Machine-learning estimates for known or invented materials (not calculations):

Formula	Space group	Case	Method	Remark	Result
CsF4Y	P-1	-	ML-hybrid DFT (HSE06)	-	predicted band gap 8.5 eV
CaMgO6Sn2	R3	-	ML-hybrid DFT (HSE06)	-	predicted band gap 4.4 eV
film of cubic LaMg3(111) on hexagonal InN(0001)A	-	-	ML-r2SCAN+rVV10	this method failed a lab check	work of separation 3.2 J/m²
Cr2Fe18Ge3Mg12Pt6Tb2	Pmmn	-	ML-DFT (r2SCAN)	-	plasma frequency 2.4 eV
Sr2Nd2O5	Cmcm	-	ML-DFT (r2SCAN)	4f levels left out	predicted band gap 3.7 eV
NbCr2 on Si(001), with segregated Er	-	-	ML-r2SCAN with HSE06 band edges	this method failed a lab check; 4f levels left out	electron barrier 0.3 eV
crystalline Ta on a-HfSiO4	-	-	ML-DFT (r2SCAN)	a learned potential made the glass; this method failed a lab check	effective work function 4.1 eV
Sr2Sc2O5	C2/m	Cr on Sc's site	an ML model of the study of a defect (r2SCAN, against HSE06's band edges)	further charges may be stable	defect's formation energy in mid-gap, under the growth that favours it 0.6 eV
film of trigonal Te(10-10) on cubic Si(111)	-	-	ML-r2SCAN+rVV10	this method failed a lab check	work of separation 1.6 J/m²
BaS3Te	Pnma	Ba-site K, under the most favorable growth conditions for the defect	ML-r2SCAN+rVV10 with HSE06 band edges	further charges may be stable	formation energy with Fermi level in mid gap -0.1 eV
film of orthorhombic Ti6Ge5(110) on orthorhombic Cr3C(011)	-	-	ML-r2SCAN+rVV10	this method failed a lab check	work of separation 4.5 J/m²
junction between InxGa1−xP (x = 0.875) and InxGa1−xP (x = 0.9375), strained to In0.25Al0.75As (001)	-	-	ML-HSE06+SOC	this method failed a lab check	hole barrier from the first layer into the second 0.0 eV
amorphous As78La22 oxynitride with 11% N	-	-	ML-DFT (r2SCAN)	a learned potential made the glass	formation energy -2.1 eV/atom
PbTiO3/BiGa0.5In0.5S3 on SrTiO3(001)	-	-	an ML model of a dielectric-dependent hybrid+SOC	this method failed a lab check	electron barrier from the first layer into the second 0.1 eV
cubic HfN(100)/monoclinic TiS3(001) Schottky contact	-	-	ML-r2SCAN+rVV10 with HSE06 band edges	this method failed a lab check	electron barrier 0.2 eV
Hf4ScZn	P4/mmm	-	ML-DFT (r2SCAN)	-	plasma frequency 3.3 eV
monolayer SnSe in contact with PtTe2	-	-	ML-r2SCAN+rVV10	-	unrelaxed work of separation 0.4 J/m²
HfGe2/diamond(110)	-	-	ML-r2SCAN with HSE06 band edges	this method failed a lab check	electron barrier 4.2 eV
CdF2(110) (fluorite type) covered by Rh(111)	-	-	ML-r2SCAN+rVV10 with HSE06 band edges	-	electron barrier 1.1 eV
amorphous Si0.57Ti0.43O1.405N0.396	-	-	ML-r2SCAN+rVV10	a learned potential made the glass	Young's modulus 106 GPa
junction between In0.3125Al0.375Ga0.3125As and CdS1−xSex (x = 0.1875), strained to In0.125Al0.875As (001)	-	-	ML-HSE06+SOC	this method failed a lab check	electron barrier from the first layer into the second -0.6 eV
V2O3(SO4)2	R32	-	ML-DFT (r2SCAN)	-	electronic permittivity by r2SCAN 4.4
Nb6OsPd	Pm-3	-	ML-DFT (r2SCAN)	-	formation energy -0.2 eV/atom
TiSnO4	Cmmm	interstitial H	an ML model of the study of a defect (r2SCAN, against HSE06's band edges, with one trapped carrier's self-interaction removed)	further charges may be stable	defect's formation energy in mid-gap, under the growth that favours it -0.4 eV